Neural-network predictions (not first-principles results).

At the ML-r²SCAN+rVV10 level, La2GeAs [Cmcm] shows a Drude plasma frequency of 2.37 eV.
At the ML-r²SCAN+rVV10 level, Y19Bi3TeAs9S7 [C2/m] shows a Drude plasma frequency of 3.19 eV.
According to ML-r2SCAN, Ti3Co11B4 [P6/mmm] has a Drude plasma frequency of 2.34 eV.
At the ML-r2SCAN level, Li4Ac3BeH4Rh3 [P4mm] shows a Drude plasma frequency of 2.53 eV.